crystal  method  remark  threshold voltage shift [V]
amorphous SiO₂–HfO₂ dielectric stack whose gallium oxide interlayer contains 10.9×10¹⁴ cations per square centimetre  ML-r2SCAN  a learned potential made the glass; this method failed a lab check; the HfO2 is largely crystalline  0.134
amorphous SiO2/HfO2 with an oxide layer of 75% Y and 25% Pb  ML-r2SCAN  a learned potential made the glass; this method failed a lab check; the HfO2 is largely crystalline  -0.564
amorphous SiO₂/HfO₂ stack with an oxide layer whose cations are 50% thorium and 50% titanium  ML-r2SCAN  a learned potential made the glass; this method failed a lab check; the HfO2 is largely crystalline  -0.218
amorphous SiO₂–HfO₂ dielectric stack whose vanadium oxide interlayer contains 3.6×10¹⁴ cations per square centimetre  ML-r2SCAN  a learned potential made the glass; this method failed a lab check; the HfO2 is largely crystalline  -0.233
amorphous SiO₂/HfO₂ stack with an oxide layer whose cations are 75% lutetium and 25% technetium  ML-r2SCAN  a learned potential made the glass; this method failed a lab check; the HfO2 is largely crystalline  -0.218
amorphous SiO₂/HfO₂ stack with an oxide layer whose cations are 75% strontium and 25% lithium  ML-r2SCAN  a learned potential made the glass; this method failed a lab check; the HfO2 is largely crystalline  -1.135
amorphous SiO₂/HfO₂ stack with an oxide layer whose cations are 75% niobium and 25% germanium  ML-r2SCAN  a learned potential made the glass; this method failed a lab check; the HfO2 is largely crystalline  -0.188
amorphous SiO₂/HfO₂ stack with an oxide layer whose cations are 75% thallium and 25% lanthanum  ML-r2SCAN  a learned potential made the glass; this method failed a lab check; the HfO2 is largely crystalline  -1.061
amorphous SiO₂/HfO₂ stack with an oxide layer whose cations are 75% tantalum and 25% boron  ML-r2SCAN  a learned potential made the glass; this method failed a lab check; the HfO2 is largely crystalline  -0.211
amorphous SiO₂/HfO₂ stack with an oxide layer whose cations are 75% lithium and 25% zirconium  ML-r2SCAN  a learned potential made the glass; this method failed a lab check; the HfO2 is largely crystalline  -0.739
stack with a mixed oxide of cerium (50%) and calcium (50%) between amorphous SiO₂ and amorphous HfO₂ at a coverage of 10.9×10¹⁴ cations/cm²  ML-r2SCAN  a learned potential made the glass; this method failed a lab check; the HfO2 is largely crystalline  -0.633
amorphous SiO2/HfO2 with an oxide layer of 50% In and 50% Po  ML-r2SCAN  a learned potential made the glass; this method failed a lab check; the HfO2 is largely crystalline  -0.579
amorphous SiO2/HfO2 with an oxide layer of 75% V and 25% Ag  ML-r2SCAN  a learned potential made the glass; this method failed a lab check; the HfO2 is largely crystalline  -0.426
amorphous SiO₂/HfO₂ stack with an oxide layer whose cations are 50% aluminum and 50% tin  ML-r2SCAN  a learned potential made the glass; this method failed a lab check; the HfO2 is largely crystalline  0.047
amorphous SiO2/HfO2 with an oxide layer of 75% Cs and 25% Tl  ML-r2SCAN  a learned potential made the glass; this method failed a lab check; the HfO2 is largely crystalline  -2.006
amorphous SiO2/HfO2 with an oxide layer of 50% Pr and 50% Zr  ML-r2SCAN  a learned potential made the glass; this method failed a lab check; the HfO2 is largely crystalline  -0.373